Sr₃Si₉B₃₆C in No. 160 / ML-DFT (r2SCAN) / formation energy from the elements -0.24 eV per atom
TiCr in No. 11 / ML-DFT (r2SCAN) / formation energy from the elements 0.08 eV per atom
Li₂Zn₃SiTe₆ in No. 5 / ML-hybrid DFT (HSE06) / formation energy from the elements -0.62 eV per atom
Ga₁₀Te₂₁As₃Pt₃₀ in No. 229 / ML-DFT (r2SCAN) / formation energy from the elements -0.37 eV per atom
Ca₁₄LiVO₁₆ in No. 123 / ML-r2SCAN+U / formation energy from the elements -3.17 eV per atom
C₁₂H₁₂Sb₂ in No. 2 / ML-r2SCAN+rVV10 / formation energy from the elements 0.05 eV per atom
DyCdIr in No. 189 / ML-DFT (r2SCAN) / formation energy from the elements -0.65 eV per atom
Li₄MnV₈Co₄SiRu in No. 44 / ML-DFT (r2SCAN) / formation energy from the elements -0.12 eV per atom
Rb₅Al₆Sb₄ in No. 20 / ML-DFT (r2SCAN) / formation energy from the elements -0.35 eV per atom
TiSn₂O₆ in No. 4 / ML-DFT (r2SCAN) / formation energy from the elements -2.35 eV per atom
In₂Ge₂S₃ in No. 156 / ML-r2SCAN+rVV10 / formation energy from the elements -0.45 eV per atom
Tl₂MnI₄ in No. 121 / ML-r2SCAN+U+rVV10 / formation energy from the elements -0.73 eV per atom